Task: estimate the ML-r2SCAN result for Mg4RhSi12 (Im-3m).
Answer: interband ε2 (0.5 eV) 95

Task: estimate the ML-r2SCAN result for GaAu2Ba2 (C2/m, No. 12).
Answer: interband ε2 (0.5 eV) 61

Task: estimate the ML-r2SCAN result for Mg2Rh5Si2Sb (P4/mmm).
Answer: interband ε2 (0.5 eV) 47

Task: estimate the ML-r2SCAN result for La8Ti3Cu4Pd9 (I4/mcm).
Answer: interband ε2 (0.5 eV) 79

Task: estimate the ML-r2SCAN result for V3HfB (Pm-3m, No. 221).
Answer: interband ε2 (0.5 eV) 48

Q: What does ML-r2SCAN give for CuY6Se5 (C2/m, No. 12)?
A: The interband ε2 (0.5 eV) is 37.

Q: What does ML-r2SCAN give for Bi9Th2Ba (R-3m, No. 166)?
A: The interband ε2 (0.5 eV) is 87.

Task: estimate the ML-r2SCAN result for NiPoRu3 (P42/mmc, No. 131).
Answer: interband ε2 (0.5 eV) 71

Task: estimate the ML-r2SCAN result for Co2Nb9Ta10As3 (P-6, No. 174).
Answer: interband ε2 (0.5 eV) 95

Q: What does ML-r2SCAN give for CdAgZr (P63/mmc, No. 194)?
A: The interband ε2 (0.5 eV) is 39.

Q: What does ML-r2SCAN give for Ni2V3Mn (R-3m)?
A: The interband ε2 (0.5 eV) is 86.

Q: What does ML-r2SCAN give for Ag3CuMn2 (Fmmm, No. 69)?
A: The interband ε2 (0.5 eV) is 72.